Surrogate-model predictions

1. cubic HoHg (111)/cubic YMg (100) stack: ML-estimated r2SCAN+rVV10 work per unit area to separate the interface into two free surfaces 2.35 J/m2
2. C2/c Cu6Sn5(001) on Pnma GeS(001): ML-estimated r2SCAN+rVV10 (remark: this method failed a lab check: work of separation) work per unit area to separate the interface into two free surfaces 0.79 J/m2
3. hexagonal Tm (101̄0)/rhombohedral KNdS₂ (0001) stack: ML-estimated r2SCAN+rVV10 (remark: this method failed a lab check: work of separation) work per unit area to separate the interface into two free surfaces 0.38 J/m2
4. Zr(0001) on SiC(10−10) (4H structure): ML-estimated r2SCAN+rVV10 (remark: this method failed its lab check) reversible work per unit area to separate the interface into two free surfaces 4.24 J/m2
5. orthorhombic BaBr₂ (001)/orthorhombic SnWO₄ (010) stack: ML-estimated r2SCAN+rVV10 work per unit area to separate the interface into two free surfaces 0.25 J/m2
6. Pnnm CuSe2(010) on P2/c ScNbO4(010): ML-estimated r2SCAN+rVV10 (remark: this method failed a lab check: work of separation) work per unit area to separate the interface into two free surfaces 0.44 J/m2
7. P6/mmm LaCu2(10-11) on Pm-3m TmMg(110): ML-estimated r2SCAN+rVV10 work per unit area to separate the interface into two free surfaces 2.25 J/m2
8. tetragonal Zr₃Si (100)/cubic CoSi₂ (110) stack: ML-estimated r2SCAN+rVV10 work per unit area to separate the interface into two free surfaces 4.25 J/m2
9. cubic Fe₄N (100)/cubic YRh₂ (111) stack: ML-estimated r2SCAN+rVV10 work per unit area to separate the interface into two free surfaces 3.48 J/m2
10. tetragonal V₅Si₃ (100)/tetragonal Zr₂Ni (211) stack: ML-estimated r2SCAN+rVV10 work per unit area to separate the interface into two free surfaces 4.19 J/m2
11. R-3m RbErS2(0001) on Fm-3m Li2S(111): ML-estimated r2SCAN+rVV10 work per unit area to separate the interface into two free surfaces 0.25 J/m2
12. C2/m NbSb2(001) on P63/mmc MnBi(10-10): ML-estimated r2SCAN+rVV10 work per unit area to separate the interface into two free surfaces 1.59 J/m2